According to ML-r2SCAN+rVV10, the SiSe2(010)/Mo3Ga(110) interface (remark: this method failed a lab check) has a separation work of 2.5 J m-2.
At the ML-r2SCAN with HSE06 band edges level, a Sc dopant on a Zn site in ZnS (space group F-43m) (in the growth that favours it most) (remark: further charges may be stable) shows a ΔHf (EF = E_VBM + Eg/2) of 0.7 eV.
At the ML model of a dielectric-dependent hybrid with spin–orbit coupling level, SrZrO3/BaHf0.75Sn0.25O3 on SrZr0.25Ti0.75O3(001) (remark: this method failed a lab check) shows a VBM of the first layer relative to the second layer of 0.0 eV.
At the ML-r2SCAN with HSE06 band edges level, Re3B on Ge(001) (remark: this method failed a lab check) shows a Schottky barrier to the conduction band of 0.6 eV.
According to ML-r2SCAN+U, Li2CoGe3O8 (space group R3m) has a conduction-band effective mass of 0.4 m_0.
According to ML-DFT-r2SCAN, SrMgCd2 (space group Cmcm) has a bulk modulus K of 35 GPa.
At the ML-DFT-r2SCAN level, Sc3SbTe3 (space group Pm-3m) shows an E_form of -1.3 eV/atom.
At the ML-DFT-r2SCAN level, Ag3Rh2Zn2P4 (space group P-3m1) shows a shear modulus of 27 GPa.
At the ML-r2SCAN with HSE06 band edges level, the YPt3/diamond(110) interface (remark: this method failed a lab check) shows a Schottky barrier to the conduction band of 4.1 eV.
According to ML-r2SCAN and r2SCAN+rVV10, LiMg2AlTeSe3 (space group Pmn21) has a high-frequency dielectric constant of 4.6.
At the ML-DFT-r2SCAN level, Au and Mg on each other's sites in LaMgNb8W6Au2 (space group R32) (charge: 0) shows an E_f (close antisite pair) of 0.2 eV.
At the ML-DFT-r2SCAN level, a (010)-oriented surface of CaGaSc4O8 (space group Pmn2_1) shows a specific surface energy of 1.1 J m-2.
At the ML-GW (G0W0@r2SCAN) level, ZrV4O12 (space group Cm) shows an estimated energy gap of 3.9 eV.
According to ML-DFT-r2SCAN, a neutral S vacancy in Tl2SiS3 (space group P-1) (S-rich) has an energy of formation of 2.3 eV.
At the ML-r2SCAN+rVV10 level, a-Nb67H33 (at.%, density 2.332 g/cm³) (remark: a learned potential made the glass) shows an elastic modulus (E) of 153 GPa.
According to ML-DFT-r2SCAN, K4RuS5 (space group C2) has an estimated energy gap of 0.7 eV.